Approximate values from a learned model for known or invented materials (not first-principles results):

We ran ML-r2SCAN+rVV10 on Ag₈BiSe₆ (R3̄, rhombohedral) and found that its formation energy from the elements is -0.11 eV/atom.

When SrCaYBiO₆(001) (P2₁, monoclinic) is calculated with ML-r2SCAN meta-GGA, the E_vac − E_VBM is 4.77 eV.

We ran ML-r2SCAN with HSE06 band edges on ZrNi2Si2 on GaN(0001) (remark: this method failed a lab check) and found that its Schottky barrier to the conduction band is 0.47 eV.

When AgInGe₂Se₆ (Cc, monoclinic) is calculated with ML-HSEsol, the static dielectric constant is 9.4.